Surrogate-model predictions

Compound  Case  Functional  Remark  Result
alpha-Al2O3  Sb on Al's site next to interstitial Cr  estimated HSE06  shallow levels aren't counted  thermodynamic charge transition level (+3/+2) from the valence band 3.63 eV
diamond  nearest-neighbor pair of a Na atom at an interstitial site and Sb in place of one C atom  ML-HSE06  shallow levels aren't counted  transition level above valence band (+2/0) 4.32 eV
monoclinic HfO2  Si on Hf's site next to interstitial Ni  surrogate HSE06  shallow levels aren't counted  transition level above valence band (-1/-2) 4.91 eV
zincite (ZnO)  F_i defect as a nearest neighbour of Al at a site normally held by Zn  surrogate HSE06  shallow levels aren't counted  +1/0 charge-state transition energy above the VBM 0.07 eV